Estimated by a model fitted to DFT

With ML-estimated r2SCAN+rVV10, we obtain for Mo5Si3 (110) [I4/mcm] on top of SmRh (110) [Pm-3m] a work of separation of 3.4 J/m². With ML-estimated r2SCAN+rVV10, we obtain for Fm-3m TaC(100) on Pm-3m PrHg(110) a work of separation of 1.8 J/m². With ML-estimated r2SCAN+rVV10, we obtain for ScNi2 (111) [Fd-3m] on top of CdSe (111)A [F-43m] (remark: this method failed a lab check: work of separation) a work of separation of 2.2 J/m². With ML-estimated r2SCAN+rVV10, we obtain for the Al-terminated V2AlC (0001) (211 MAX structure)–Ir (111) interface (remark: this method has passed no lab check, and failed one on pairs that react) a work of separation of 5 J/m².